Approximate values from a learned model (not first-principles results).

C14H12BrNO (P-1) / ML-r²SCAN+rVV10 / bulk modulus B_0 12.3 GPa
B2CoV (#62) / ML-PBEsol / bulk modulus B_0 300 GPa
HoAl9Sn3Ge3Pt12 (P4/mmm) / ML-r2SCAN / bulk modulus B_0 147 GPa
As2CsGe4Ru6Y2 (#191) / ML-r2SCAN / bulk modulus B_0 72 GPa